{"formula": "B₃PdPt₄Sr₂", "sg": "P4̄m2, #115", "xc": "ML-r2SCAN", "absorptive part ε_2 of the interband dielectric function averaged from 800 to 2500 nm": 29.2}
{"formula": "Co₁₂NbTiZn₂", "sg": "I4/mmm, #139", "xc": "ML-r2SCAN", "absorptive part ε_2 of the interband dielectric function averaged from 800 to 2500 nm": 51.3}
{"formula": "Hf2InN", "sg": "P63/mmc", "xc": "ML-r2SCAN", "absorptive part ε_2 of the interband dielectric function averaged from 800 to 2500 nm": 24.8}
{"formula": "Al₃In₃La₂Pd₂", "sg": "Immm, #71", "xc": "ML-r2SCAN", "absorptive part ε_2 of the interband dielectric function averaged from 800 to 2500 nm": 35.0}
{"formula": "Sc2RhPtAl4", "sg": "Amm2", "xc": "ML-r2SCAN", "absorptive part ε_2 of the interband dielectric function averaged from 800 to 2500 nm": 29.6}
{"formula": "GeSc₄Si₂Zn", "sg": "P6̄m2, #187", "xc": "ML-r2SCAN", "absorptive part ε_2 of the interband dielectric function averaged from 800 to 2500 nm": 26.6}
{"formula": "AlSi₃", "sg": "Imm2, #44", "xc": "ML-r2SCAN", "absorptive part ε_2 of the interband dielectric function averaged from 800 to 2500 nm": 7.8}
{"formula": "Ag₃In₃O₈Sc", "sg": "R3̄m, #166", "xc": "ML-r2SCAN", "absorptive part ε_2 of the interband dielectric function averaged from 800 to 2500 nm": 0.2}
{"formula": "InLa₄Ru", "sg": "F4̄3m, #216", "xc": "ML-r2SCAN", "absorptive part ε_2 of the interband dielectric function averaged from 800 to 2500 nm": 54.9}
{"formula": "Al₂Pd₃Y", "sg": "P6/mmm, #191", "xc": "ML-r2SCAN", "absorptive part ε_2 of the interband dielectric function averaged from 800 to 2500 nm": 27.1}
{"formula": "Ca₂Ge₂Pd", "sg": "C2/m, #12", "xc": "ML-r2SCAN", "absorptive part ε_2 of the interband dielectric function averaged from 800 to 2500 nm": 16.3}
{"formula": "Pd₆SiY", "sg": "P4/mmm, #123", "xc": "ML-r2SCAN", "absorptive part ε_2 of the interband dielectric function averaged from 800 to 2500 nm": 28.2}